Surrogate-model predictions

{"compound": "P(010)/Ga2AsP(112) [zincblende (110)] junction", "method": "surrogate r²SCAN+rVV10", "interface separation energy [J/m2]": 0.26}
{"compound": "V2O5(001)/Si2CN4(100) junction", "method": "surrogate r²SCAN+rVV10", "interface separation energy [J/m2]": 0.49}
{"compound": "P4/mmm TiAl(001) on Pnma Cr3C(011)", "method": "surrogate r²SCAN+rVV10", "interface separation energy [J/m2]": 5.28}
{"compound": "Pd3B(110)/LaS(100) junction", "method": "surrogate r²SCAN+rVV10", "interface separation energy [J/m2]": 2.2}
{"compound": "SrSi6N8(100)/AgCd2GaS4(100) junction", "method": "surrogate r²SCAN+rVV10", "interface separation energy [J/m2]": 1.81}
{"compound": "Pmmn Cu3Ge(100) on Fm-3m CeO2(111)", "method": "surrogate r²SCAN+rVV10", "remark": "this method failed a lab check: work of separation", "interface separation energy [J/m2]": 0.94}
{"compound": "CdBr2(0001) [4H polytype]/NaHF2(01-12) junction", "method": "surrogate r²SCAN+rVV10", "interface separation energy [J/m2]": 0.17}
{"compound": "RuO2(100)/LaCuO2(01-12) junction", "method": "surrogate r²SCAN+rVV10", "remark": "this method failed a lab check: work of separation", "interface separation energy [J/m2]": 1.1}
{"compound": "NiSi2(111)/TaS3(10-1) junction", "method": "surrogate r²SCAN+rVV10", "interface separation energy [J/m2]": 0.38}
{"compound": "VIr3(111)/Tb(0001) junction", "method": "surrogate r²SCAN+rVV10", "interface separation energy [J/m2]": 4.13}
{"compound": "Sc(0001) on ZrO2(001) (baddeleyite structure)", "method": "surrogate r²SCAN+rVV10", "remark": "this method failed a lab check: a work of adhesion's change between two substrates", "work of interfacial separation per unit area [J/m2]": 2.68}
{"compound": "F-43m NiMnSb(111) on Fm-3m Cu(111)", "method": "surrogate r²SCAN+rVV10", "interface separation energy [J/m2]": 2.84}
{"compound": "Cu3Au(111)/VSi-terminated V3Si(001) (A15 structure)", "method": "surrogate r²SCAN+rVV10", "remark": "this method has passed no lab check, and failed one on pairs that react", "work of interfacial separation per unit area [J/m2]": 3.51}
{"compound": "ScPt(110)/rhombohedral Al2O3(01-12) junction", "method": "surrogate r²SCAN+rVV10", "remark": "this method failed a lab check: work of separation", "interface separation energy [J/m2]": 2.15}
{"compound": "P63/mmc Co(0001) on Cmcm CsCuO(110)", "method": "surrogate r²SCAN+rVV10", "remark": "this method failed a lab check: work of separation", "interface separation energy [J/m2]": 0.48}
{"compound": "P63/mcm Sc5Si3(10-10) on P21/c Ba2Bi2O5(100)", "method": "surrogate r²SCAN+rVV10", "remark": "this method failed a lab check: work of separation", "interface separation energy [J/m2]": 2.31}
{"compound": "Fm-3m Al(100) on P6/mmm MgB2(10-11)", "method": "surrogate r²SCAN+rVV10", "interface separation energy [J/m2]": 2.2}
{"compound": "Pm-3m TaIr3(110) on Fm-3m K2Se(111)", "method": "surrogate r²SCAN+rVV10", "remark": "this method failed a lab check: work of separation", "interface separation energy [J/m2]": 0.87}
{"compound": "AlInN2(100) [wurtzite (11-20)]/Cu2HgGeS4(001) junction", "method": "surrogate r²SCAN+rVV10", "interface separation energy [J/m2]": 1.28}
{"compound": "Pm-3m TiRu(111) on C2/m Ga4GeO8(20-1)", "method": "surrogate r²SCAN+rVV10", "remark": "this method failed a lab check: work of separation", "interface separation energy [J/m2]": 1.69}
{"compound": "I4/mmm ZrH2(101) on Pm-3m LaPd3(111)", "method": "surrogate r²SCAN+rVV10", "interface separation energy [J/m2]": 2.15}
{"compound": "TaS2(0001)/PtGe2(110) junction", "method": "surrogate r²SCAN+rVV10", "interface separation energy [J/m2]": 0.67}
{"compound": "Fd-3m Ge(110) on Fm-3m CaF2(110)", "method": "surrogate r²SCAN+rVV10", "interface separation energy [J/m2]": 0.57}
{"compound": "Nb2B3(111)/Fe(110) junction", "method": "surrogate r²SCAN+rVV10", "interface separation energy [J/m2]": 4.06}